Learned estimates of DFT results for real and hypothetical materials (not calculations).

When amorphous La61Si31Al8 oxynitride with 38% N is calculated with an ML model of a learned potential, the dens. is 5.3 g/cc.

When Ba₄TlF₁₀ (No. 4) is calculated with ML-r²SCAN, the effective mass of holes is 11 m0.

When non-crystalline silicon aluminum oxynitride (Al/(Si+Al) = 0.13, N/(N+O) = 0.32) is calculated with ML-r²SCAN (remark: a learned potential made the glass), the static dielectric constant is 5.7.

We ran ML-r2SCAN+rVV10 on Fm-3m Cu(100) on P-3m1 Zr5Te6(10-11) (remark: this method failed a lab check) and found that its work of separation (WoS) is 1.6 J/m^2.

We ran ML-HSE on CsRbCr₂Te₂S₂ (No. 215) and found that its estimated energy band gap is 1.1 eV.

When non-crystalline N-Si (39 at.% Si, balance N, mass density 2.836 g cm⁻³) is calculated with ML-r2SCAN+rVV10 (remark: a learned potential made the glass), the energy of formation ΔEf is -1.0 eV/atom.

We ran ML-HSE06+D3 on ZnCdIn(OH)S₃ (No. 160) and found that its enthalpy of formation is -0.8 eV/atom.

We ran ML-r2SCAN with HSE06 band edges on an O vacancy in Al₂WO₅ (No. 58) (in the growth that favours it most) (remark: further charges may be stable) and found that its defect formation energy E^f for a mid-gap Fermi level is 2.2 eV.